Machine-learning estimates, not calculations

Formula; Symmetry; Case; Functional; Rate-limiting migration barrier [eV]
SiC; P63mc; Cl_i, q = +3, 4H; ML-predicted r2SCAN; 2.04